Estimates, from a fitted model

# ML-estimated a lattice parameter [Å]; ML-estimated highest phonon frequency ω_max [cm-1]; ML-estimated volume per atom [Å^3]
NdGeAsO2 (I4/mmm, tetragonal): 4.382 650 17.1
SmPtHg (P-62m, hexagonal): 7.31 160 22
SrCuAs2 (I4/mmm, tetragonal): 4.206 210 22
K2Ga12S19 (R-3, rhombohedral): 8.11 430 23
Ba8Cu6.71GaGe38.29 (Pm-3n, cubic): 10.86 260 22
RuBi1.5Sb0.5Te (Im-3, cubic): 8.65 210 26
KHf2As3O12 (R-3c, rhombohedral): 8.10 1000 15.7
Ti2FeAs (P63/mmc, hexagonal): 4.875 340 14.7
Ti1.82Fe0.18CuS4 (Fd-3m, cubic): 10.70 390 17.9
KCs2GdCl6 (Fm-3m, cubic): 10.58 270 35
CrC0.7884Al0.0876 (Fm-3m, cubic): 5.781 720 9.3
YbFeO (P63/mmc): 4.088 390 13.9
Li2CuGa (R-3m, rhombohedral): 5.598 410 13.9
RhOF (R-3m, rhombohedral): 4.301 630 11.1
Cd2SiPt (P63/mmc, hexagonal): 4.268 310 18.3
Hf2Fe2Ge (P42/mnm): 6.163 290 15.5
LaGa2Fe3 (P6/mmm): 5.565 290 16.6
Br7Rh3 (I-43m): 8.47 240 25
Sc4CdPd (F-43m, cubic): 11.33 250 21
CrMnFeVNi (Fm-3m, cubic): 4.602 300 12.2
GdNi9Br2 (I41/amd, tetragonal): 5.832 310 14.3
ScMn2AsO6 (R3): 5.881 770 11.5
Ca0.25Ba0.75F2 (Fm-3m, cubic): 6.74 340 17.8
DySi2Ru3 (P6/mmm, hexagonal): 5.764 430 15.6
Nb0.86Ta0.14Al2 (P6/mmm, hexagonal): 4.457 410 16.1
La4RhZr (F-43m, cubic): 13.33 170 31
In2FeS3.61Se0.39 (Fd-3m, cubic): 10.35 350 22
Li3TiTe4 (P-43m, cubic): 6.74 370 31
RbSrGaF6 (P-31c, trigonal): 6.87 540 16.3
Co3.38Fe0.62N (Pm-3m, cubic): 3.663 590 10.4
NaSn4S5 (R3m, rhombohedral): 7.54 280 24
LiBaGaF6 (P-31c, trigonal): 5.668 590 13.6